Machine-learning estimates for materials that may not exist (not calculations)

With ML-r2SCAN meta-GGA, we obtain for ZnN [F4̄3m, No. 216] a lowest volume plasmon energy Ep of 2.5 eV.
Calculations on I-42d AgInSe2(110) on Pna21 MgGeN2(100) with ML-r2SCAN+rVV10 with HSE06 band edges yield a CBM of AgInSe₂ relative to MgGeN₂ of -2.18 eV.